Machine-learning estimates, not calculations

Formula; Theory; Remark; Result
orthorhombic LaScO3(100)/cubic MnS(100) interface; estimated r²SCAN+rVV10; -; work of interfacial separation 0.96 J/m²
cubic Cu(100)/rhombohedral MgCN2(01-12) interface; estimated r²SCAN+rVV10; this method failed a lab check: work of separation; work of interfacial separation 0.81 J/m²
cubic ZrMo2(110)/cubic BaF2(110) interface; estimated r²SCAN+rVV10; this method failed a lab check: work of separation; work of interfacial separation 1.25 J/m²
rhombohedral Y6WO12(10-11)/cubic SrS(100) interface; estimated r²SCAN+rVV10; -; work of interfacial separation 0.78 J/m²
Fm-3m Co2FeAl(111) on P63mc PbI2(0001) [4H polytype]; estimated r²SCAN+rVV10; this method failed a lab check: work of separation; work of interfacial separation 1.06 J/m²
cubic Ag(110)/hexagonal CdSe(0001)A interface; estimated r²SCAN+rVV10; this method failed a lab check: work of separation; work of interfacial separation 0.96 J/m²
tetragonal Cs2HgO2(001)/hexagonal CaAgP(10-10) interface; estimated r²SCAN+rVV10; -; work of interfacial separation 0.61 J/m²
Im-3m Cr(100) on F-43m BAs(100); estimated r²SCAN+rVV10; this method failed a lab check: work of separation; work of interfacial separation 3.09 J/m²
tetragonal BaNb4O6(001)/cubic ThGe(100) interface; estimated r²SCAN+rVV10; -; work of interfacial separation 2.12 J/m²
RuO2(110)–Pb(111) interface; estimated r²SCAN+rVV10; this method has passed no lab check, and failed one on pairs that react; work of separation (WoS) 1.37 J/m²
monoclinic Ni3Sn4(100)/rhombohedral NaYS2(0001) interface; estimated r²SCAN+rVV10; this method failed a lab check: work of separation; work of interfacial separation 0.98 J/m²
cubic InSb(110)/rhombohedral CaCN2(01-12) interface; estimated r²SCAN+rVV10; -; work of interfacial separation 0.3 J/m²
hexagonal AuSn(10-11)/hexagonal TiB2(10-12) interface; estimated r²SCAN+rVV10; -; work of interfacial separation 2.72 J/m²
cubic Li(100)/rhombohedral NaInS2(10-14) interface; estimated r²SCAN+rVV10; this method failed a lab check: work of separation; work of interfacial separation 1.36 J/m²
corundum-type In2O3(11−20)–Pb(001) interface; estimated r²SCAN+rVV10; this method failed a lab check: a work of adhesion's change between two substrates; work of separation (WoS) 0.76 J/m²
rhombohedral RbLaO2(10-14)/cubic Mg2Si(110) interface; estimated r²SCAN+rVV10; -; work of interfacial separation 0.8 J/m²